CuZnBeSi₄FeN₈ (space group Pmn2₁), Au dopant on a Fe site by ML-r2SCAN, against HSE06's band edges -> ionization energy of the deepest defect level, measured from the nearer band edge 1.01 eV
Sb₂Rh₅Si₂ (space group P4/mmm) by ML-r2SCAN -> ratio of absorption cross-section to particle volume for a small sphere suspended in water at wavelengths of 400 to 700 nm 14.8 μm²/μm³
Sr₅Ga₆O₁₄ (space group P2₁/c) by ML-r2SCAN -> energy separation ΔE to the next valence band 0.000 eV
SmAu₄Si₂ (space group Cmmm) by ML-r2SCAN -> imaginary part of the interband dielectric function at 1.5 eV 18.1
BeMoF6 (space group P-1) by ML-r2SCAN+U -> elastic stiffness C44 32.6 GPa
Rb₂MgHfS₄ (space group P2/c) by ML-HSE06 -> estimated band gap with SOC 2.61 eV
ZnCuPdO₄ (space group P2₁) by ML-r2SCAN+U -> V/N 10.8 Å³ per atom
Sr₃Mg₂In₇ (space group R-3m) by ML-r2SCAN -> elastic stiffness C12 25 GPa
interface of Si₀.₁₅₆₂₅Ge₀.₇₁₈₇₅Sn₀.₁₂₅ with Ge₀.₇₅Si₀.₂₅, pseudomorphic on AlAs₀.₁₂₅P₀.₈₇₅(001) by ML-HSE06 + SOC -> estimated energy gap of Si₀.₁₅₆₂₅Ge₀.₇₁₈₇₅Sn₀.₁₂₅ 0.406 eV
InSiPS (space group R3m) by ML-r2SCAN and PBEsol+U -> absolute value of the hydrostatic piezoelectric modulus dh 3.63 pC/N
O₂₀H₄₄Li₂As₄ (space group P-1) by ML-r2SCAN + SOC -> conduction-band spin splitting 0.0 meV
Cs2CdNb6Cl18 (space group R-3) by ML-r2SCAN+U -> longitudinal sound velocity 3.40 km s⁻¹
Ba₂Ce₃Co₂₀Ni₁₅ (space group Pm) by ML-r2SCAN -> E_coh per atom 4.52 eV atom⁻¹
Cu₃Te₂S₂ (space group Fd-3m) by ML-r2SCAN -> elastic anisotropy (universal index) 0.244
La₅Sn₂O₁₂ (space group C2/m) by ML-r2SCAN -> V/N 15.8 Å³ per atom
PdC₄N₂H₆Cl₂ (space group I-42m) by ML-r2SCAN+rVV10 -> elastic stiffness C66 4.4 GPa
La₃Zr₃TeS₅ (space group R-3) by ML-r2SCAN -> elastic stiffness C11 143 GPa
Sr₄Ag₂O (space group I4/mmm) by ML-r2SCAN -> DOS at the Fermi level 0.419 per eV per atom
Fe₂CuB₄ (space group R-3m) by ML-r2SCAN -> lowest bare plasma energy over all polarisations 2.33 eV
Hf₁₂P₃Au₃C₂N₄ (space group R3m) by ML-r2SCAN -> R at the reflectance dip 43.3 %
Mo₁₀H₁₈Cu₃N₄O₁₆P₄ (space group P-1) by ML-r2SCAN+rVV10 -> elastic stiffness C13 59 GPa
CuTi₂SbO₆ (space group Amm2) by ML-r2SCAN+rVV10 -> net magnetic moment μ 0.000 μB/atom
interface between Cu₃Au(111) and baddeleyite-structured ZrO₂(−111) by ML-r2SCAN+rVV10 (remark: this method failed a lab check) -> contact angle 116 °
NaGaO₂ (sodium gallate) (space group C2/c) by ML-r2SCAN -> E_coh per atom 4.42 eV atom⁻¹